Machine-learning estimates, not calculations

Within estimated HSE06, a nearest-neighbor pair of selenium on the silicon site and scandium on the silicon site in 4H-SiC is found to have a complex binding energy for total charge 0 of 0.7 eV.

Within ML-predicted HSE06, Fe at a site normally held by Al and C substituting for O on neighbouring sites in corundum (Al2O3) is found to have a binding energy for C_O(-1) + Fe_Al(-1) → C_O–Fe_Al(-2) of 0.2 eV.

The first-neighbour pair formed by the N_As substitutional defect and substitutional C on the As site in zinc-blende AlAs was studied in estimated HSE06, where its charge-conserving binding energy for C_As(-1) + N_As(0) → C_As–N_As(-1) equals -0.18 eV.

The 1NN complex of a vacant Sb site with Li at a site normally held by Ga in zinc-blende GaSb was studied in ML-HSE06, where its energy gain upon Li_Ga(-2) + v_Sb(+1) → Li_Ga–v_Sb(-1) equals 1.06 eV.

Within surrogate HSE06, interstitial Cu next to interstitial Cu in wurtzite GaN in P63mc is found to have a binding energy for all-neutral constituents of 1.43 eV.

Within ML-estimated HSE06, interstitial Cu next to interstitial Fe in silicon is found to have a binding energy with pair and constituents neutral of 0.42 eV.

Within surrogate HSE06, one O atom in place of a host N atom and the Y_B substitutional defect side by side in h-BN is found to have a binding energy (positive if they attract) (Fermi level at the conduction band's bottom) of 3.22 eV.

Within surrogate HSE06, Sn on the Ga site paired with a Ga_i interstitial in β-Ga2O3 is found to have a binding energy (positive if they attract) (between neutral defects) of -0.23 eV.

Gallium at an oxygen site beside gallium substituting for aluminum in rhombohedral LaAlO3 was studied in ML-HSE06, where its binding energy (Fermi level at the conduction band's bottom) equals 0.28 eV.

Within estimated HSE06, Ca on Zn's site next to N on Se's site in zinc-blende ZnSe is found to have a fixed-charge binding energy (q = -1) of 0.43 eV.

Interstitial Co next to interstitial F in hexagonal La2O3 in P-3m1 was studied in ML-estimated HSE06 (remark: shallow levels aren't counted), where its thermodynamic 0/-1 level above the valence band equals 4.2 eV.

Diffusing W interstitials [+3] in tetragonal ZrO2 was studied in estimated r2SCAN, where its migration enthalpy equals 2.38 eV.

A N_i interstitial beside an extra, interstitial potassium atom in monoclinic HfO2 in P21/c was studied in ML-HSE06, where its binding energy (positive if they attract) (K_i(+1) + N_i(-3) → K_i–N_i(-2)) equals 1.22 eV.

Within ML-estimated HSE06, Ti on the Si sublattice adjacent to the Be_Si substitutional defect in β-Si3N4 is found to have a pair binding energy (Be_Si(-2) + Ti_Si(-1) → Be_Si–Ti_Si(-3)) of -0.98 eV.

P substituting for Si next to Sn in place of one Zr atom in ZrSiO4 in I41/amd was studied in estimated HSE06, where its binding energy with pair and constituents neutral equals 1.21 eV.

Ga on Mo's site next to Ge on Mo's site in bulk 2H-MoS2 was studied in surrogate HSE06, where its charge-conserving binding energy for Ga_Mo(0) + Ge_Mo(0) → Ga_Mo–Ge_Mo(0) equals 0.23 eV.